Estimated by a model fitted to DFT

I-4 ZnGa2Se4(100)/P-43m Cu3TaS4(100); ML-estimated r²SCAN+rVV10; work per unit area to separate the interface into two free surfaces 0.46 J/m2
R-3c InF3(0001)/P-3m1 SnS2(0001); ML-estimated r²SCAN+rVV10; work per unit area to separate the interface into two free surfaces 0.23 J/m2
F-43m ZnS(110)/Fm-3m NdN(100); ML-estimated r²SCAN+rVV10; work per unit area to separate the interface into two free surfaces 0.9 J/m2
P63/mmc CuAlO2(10-10) on Pm-3m RbAu(100); ML-estimated r²SCAN+rVV10; work per unit area to separate the interface into two free surfaces 0.74 J/m2
Pnnm CrB4(001) on R-3m GeSb2Te4(0001); ML-estimated r²SCAN+rVV10 (remark: this method failed a lab check: work of separation); work per unit area to separate the interface into two free surfaces 0.99 J/m2
Fm-3m LaH2(111) on Fm-3m Au(100); ML-estimated r²SCAN+rVV10; work per unit area to separate the interface into two free surfaces 2.43 J/m2
P-3m1 Co2AlSi2(11-20)/Fd-3m TiW(100) [bcc (100)]; ML-estimated r²SCAN+rVV10; work per unit area to separate the interface into two free surfaces 3.8 J/m2
Fm-3m HfN(100)/I4/mmm ZrH2(101); ML-estimated r²SCAN+rVV10; work per unit area to separate the interface into two free surfaces 1.67 J/m2
P63/mmc Ru(10-11) on P-3m1 SrMg2Sb2(0001); ML-estimated r²SCAN+rVV10 (remark: this method failed a lab check: work of separation); work per unit area to separate the interface into two free surfaces 2.11 J/m2
P63/mmc Nb2GaC(0001)/Pm-3m LuMg(111); ML-estimated r²SCAN+rVV10; work per unit area to separate the interface into two free surfaces 3.25 J/m2
N-terminated ε-TaN-structured TaN(11−21) covered by La(001); ML-estimated r²SCAN+rVV10 (remark: this method has passed no lab check, and failed one on pairs that react); reversible work per unit area to separate the interface into two free surfaces 3.14 J/m2
P-4m2 InGaAs2(112) [zincblende (110)]/Pnma LaScO3(100); ML-estimated r²SCAN+rVV10; work per unit area to separate the interface into two free surfaces 1.32 J/m2
Pnma PtGe(001)/R-3m Ba3V2O8(01-15); ML-estimated r²SCAN+rVV10 (remark: this method failed a lab check: work of separation); work per unit area to separate the interface into two free surfaces 0.88 J/m2
Fd-3m LiGa(111)/Fm-3m La(100); ML-estimated r²SCAN+rVV10; work per unit area to separate the interface into two free surfaces 1.58 J/m2
BaO-terminated BaSnO3(001) covered by Ta(110); ML-estimated r²SCAN+rVV10 (remark: this method failed a lab check: a work of adhesion's change between two substrates); reversible work per unit area to separate the interface into two free surfaces 1.34 J/m2
Cmcm CaSO4(100)/P63mc InN(0001)A; ML-estimated r²SCAN+rVV10; work per unit area to separate the interface into two free surfaces 0.87 J/m2
P63/mmc PtSb(10-10) on Fm-3m PbS(100); ML-estimated r²SCAN+rVV10 (remark: this method failed a lab check: work of separation); work per unit area to separate the interface into two free surfaces 0.61 J/m2
I4/mcm Nb5Ge3(110)/R-3c Ni3C(01-12); ML-estimated r²SCAN+rVV10; work per unit area to separate the interface into two free surfaces 4.46 J/m2
C2/m Hf2Te(001)/I-42d CaGeN2(001); ML-estimated r²SCAN+rVV10 (remark: this method failed a lab check: work of separation); work per unit area to separate the interface into two free surfaces 1.31 J/m2
Pm-3m ZrRh3(100)/I4/mmm MoSi2(110); ML-estimated r²SCAN+rVV10; work per unit area to separate the interface into two free surfaces 4.9 J/m2
Pm-3m TmIn3(110)/P-3m1 HfSe2(0001); ML-estimated r²SCAN+rVV10 (remark: this method failed a lab check: work of separation); work per unit area to separate the interface into two free surfaces 0.9 J/m2
Ni2Si(210) covered by La(111); ML-estimated r²SCAN+rVV10 (remark: this method has passed no lab check, and failed one on pairs that react); reversible work per unit area to separate the interface into two free surfaces 3 J/m2
P-421m BaTe3(100) on F-43m InP(110); ML-estimated r²SCAN+rVV10; work per unit area to separate the interface into two free surfaces 0.44 J/m2
I4/mmm SrGa4(112)/R32 Ni3Se2(10-11); ML-estimated r²SCAN+rVV10; work per unit area to separate the interface into two free surfaces 1.2 J/m2
Pnma SrNbO3(100)/P4/mmm NbIr(100); ML-estimated r²SCAN+rVV10; work per unit area to separate the interface into two free surfaces 3.45 J/m2
Pm-3m HoRh(110)/P3221 SiO2(01-11); ML-estimated r²SCAN+rVV10 (remark: this method failed a lab check: work of separation); work per unit area to separate the interface into two free surfaces 2.58 J/m2
Fm-3m Pd(100)/Pm-3m RuAl(110); ML-estimated r²SCAN+rVV10; work per unit area to separate the interface into two free surfaces 4.26 J/m2
Pnma IrSi(101)/I4/mmm In(101); ML-estimated r²SCAN+rVV10; work per unit area to separate the interface into two free surfaces 1.96 J/m2
P42/mnm Bi2MgO6(100)/P42/mnm ZnF2(100); ML-estimated r²SCAN+rVV10; work per unit area to separate the interface into two free surfaces 1.98 J/m2
P42/mnm RuO2(110)/P4/mmm FePt(100); ML-estimated r²SCAN+rVV10; work per unit area to separate the interface into two free surfaces 2.8 J/m2
Pm-3m ZrRu(100)/I4/mmm ZrAl3(101); ML-estimated r²SCAN+rVV10; work per unit area to separate the interface into two free surfaces 4.93 J/m2
P6/mmm ThIr5(0001) on Fm-3m Au(100); ML-estimated r²SCAN+rVV10; work per unit area to separate the interface into two free surfaces 3.43 J/m2